| Compound | Theory | n-type Schottky barrier [eV] |
|---|---|---|
| WO3(−101)–Ni(111) interface | ML-r²SCAN+rVV10 with HSE06 band edges | 0.00 |
| YAlO3(100)–Ba(110) interface | ML-r²SCAN+rVV10 with HSE06 band edges | 2.16 |
| Sr-terminated SrHfO3(101)–Au(001) interface | ML-r²SCAN+rVV10 with HSE06 band edges | 3.29 |
| Tl(0001) on SnO2(100) (rutile structure) | ML-r²SCAN+rVV10 with HSE06 band edges | -0.70 |
| Sb2O3(100)–K(110) interface | ML-r²SCAN+rVV10 with HSE06 band edges | 0.09 |
| Al3Sc(111) on LaScO3(100) (orthorhombic perovskite structure) | ML-r²SCAN+rVV10 with HSE06 band edges | 1.80 |
| Zn(0001) on In2O3(0001) (corundum structure) | ML-r²SCAN+rVV10 with HSE06 band edges | -0.38 |
| WO3(001)–Zr(0001) interface | ML-r²SCAN+rVV10 with HSE06 band edges | 0.06 |
| LiCl(001)–Tl(0001) interface | ML-r²SCAN+rVV10 with HSE06 band edges | 3.33 |
| YAlO3(100)–CuPd(110) interface | ML-r²SCAN+rVV10 with HSE06 band edges | 3.72 |
| KMgF3(110)–Rh(001) interface | ML-r²SCAN+rVV10 with HSE06 band edges | 3.84 |
| Bi(0001) on Si3N4(0001) (β-silicon nitride structure) | ML-r²SCAN+rVV10 with HSE06 band edges | 3.78 |
| KCl(001)–CuZn(110) interface | ML-r²SCAN+rVV10 with HSE06 band edges | 3.38 |
| NaCl(110)–Ir(001) interface | ML-r²SCAN+rVV10 with HSE06 band edges | 2.85 |
| SrF2(111)–Zn(0001) interface | ML-r²SCAN+rVV10 with HSE06 band edges | 3.39 |
| Y2SiO5(−111)–Cu(111) interface | ML-r²SCAN+rVV10 with HSE06 band edges | 3.05 |
| In(101) on LiAlO2(100) (γ-LiAlO2 structure) | ML-r²SCAN+rVV10 with HSE06 band edges | 2.12 |
| MgSiN2(010)–In(101) interface | ML-r²SCAN+rVV10 with HSE06 band edges | 2.76 |
| KMgF3(110)–Ta(110) interface | ML-r²SCAN+rVV10 with HSE06 band edges | 2.87 |
| Zn(0001) on Na2O(111) (antifluorite structure) | ML-r²SCAN+rVV10 with HSE06 band edges | 1.70 |
| LiYF4(112)–Ru(0001) interface | ML-r²SCAN+rVV10 with HSE06 band edges | 4.23 |
| corundum-type In2O3(0001)–NiAl(110) interface | ML-r²SCAN+rVV10 with HSE06 band edges | -0.61 |
| Ti-terminated CaTiO3(010)–Ir(001) interface | ML-r²SCAN+rVV10 with HSE06 band edges | 0.92 |
| Au(111) on GeO2(101) (rutile structure) | ML-r²SCAN+rVV10 with HSE06 band edges | 0.58 |
| MgAl2O4(001)–Sc(0001) interface | ML-r²SCAN+rVV10 with HSE06 band edges | 1.92 |
| SrF2(110)–Ni(001) interface | ML-r²SCAN+rVV10 with HSE06 band edges | 3.69 |
| Nb(110) on Ga2O3(010) (β-gallia structure) | ML-r²SCAN+rVV10 with HSE06 band edges | 0.52 |
| ZnF2(110)–Cr(110) interface | ML-r²SCAN+rVV10 with HSE06 band edges | 1.46 |
| La2O3(0001)–CuAu(101) interface | ML-r²SCAN+rVV10 with HSE06 band edges | 2.65 |
| SrF2(110)–CuZn(110) interface | ML-r²SCAN+rVV10 with HSE06 band edges | 3.88 |
| quartz-type SiO2(0001)–Ag(111) interface | ML-r²SCAN+rVV10 with HSE06 band edges | 2.22 |
| Sc2O3(110)–CuPd(110) interface | ML-r²SCAN+rVV10 with HSE06 band edges | 2.74 |